Properties predicted by machine learning for possibly hypothetical materials.

With ML-r2SCAN+rVV10 with HSE06 band edges, we obtain for a PtGeSe(010) (Pca21)/Sr3SiO(100) (Pnma) junction an electron barrier from Sr3SiO into PtGeSe of -0.39 eV. With ML-r2SCAN+rVV10 with HSE06 band edges, we obtain for a LaLuO3(100) (Pnma)/PtGeSe(010) (Pca21) junction an electron barrier from PtGeSe into LaLuO3 of 3.71 eV.